Q: What does ML-DFT-r2SCAN give for RuIr5Si4 in #12?
A: The Im(ε) at 633 nm is 15.3.

Q: What does ML-DFT-r2SCAN give for PtAsO in #198?
A: The D(EF) with spin-orbit interaction is 0.462 per eV per atom.

Task: estimate the ML-DFT-r2SCAN result for Pt2SbS4 in #88.
Answer: percentage of solar radiation absorbed by an opaque slab 61.3 %

Task: estimate the ML-DFT-r2SCAN result for Sr2MgCo2 in #15.
Answer: atomization energy per atom 2.75 eV atom⁻¹